None of the values below was calculated or measured; each is a machine-learned estimate of what the named method would yield. Some random noise has been added.

For the Fe_i defect in the interfacial region of NbCr$_2$/Si(001) (remark: an idealized interface), estimated r2SCAN gives the interfacial dopant segregation energy as -3.17 eV.
As for an interface between ScGe and SiGe(001) containing the N interstitial (remark: an idealized interface), the solute segregation energy (energy with the dopant at its preferred interface site less that with it in the semiconductor) with estimated r2SCAN comes out at -2.6 eV.
With the estimated r2SCAN functional, the interfacial segregation energy (energy at the preferred interface site, taking the semiconductor interior as zero) for Zn at an interstitial site where ZrSi meets Ge(111) (remark: an idealized interface) works out to about -2.3 eV.
This section concerns the N interstitial sitting between the Bi (arsenic type) film and the Ge(111) surface (remark: an idealized interface), whose interface segregation energy (lowest-energy interface site minus semiconductor bulk site) in estimated r2SCAN is -0.7 eV.
For the Sn_Si substitutional defect at the interface of TiAl (L10) on SiGe(110) (remark: an idealized interface), the interfacial segregation energy (energy at the preferred interface site, taking the semiconductor interior as zero) expected from estimated r2SCAN is -0.5 eV.
Within the estimated r2SCAN approximation, the interfacial segregation energy (energy at the preferred interface site, taking the semiconductor interior as zero) for Bi on the Si sublattice at the VRh$_3$/Si(111) interface (remark: an idealized interface) takes the value -0.80 eV.
According to estimated r2SCAN, the interfacial segregation energy (energy at the preferred interface site, taking the semiconductor interior as zero) for a single S interstitial located at the Si(001)/ScRu boundary (remark: an idealized interface) equals -2.9 eV.
